Estimates for ideal, clean interfaces

We ran estimated r2SCAN+rVV10 on orthorhombic perovskite-type NaTaO3(120) with a Sr(111) overlayer (remark: this method failed a lab check: a work of adhesion's change between two substrates) and found that its reversible work per unit area to separate the interface into two free surfaces is 1.14 J m⁻². When tetragonal Gd2BiO2(101) deposited on hexagonal Tm(10-10) is calculated with estimated r2SCAN+rVV10, the work per unit area to separate the interface into two free surfaces is 2.5 J m⁻². We ran estimated r2SCAN+rVV10 on hexagonal CdBr2(0001) deposited on rhombohedral RbHoO2(0001) and found that its work per unit area to separate the interface into two free surfaces is 0.23 J m⁻². We ran estimated r2SCAN+rVV10 on orthorhombic CuSe2(001) deposited on rhombohedral NaHoS2(10-14) (remark: this method failed a lab check: work of separation) and found that its work per unit area to separate the interface into two free surfaces is 0.54 J m⁻².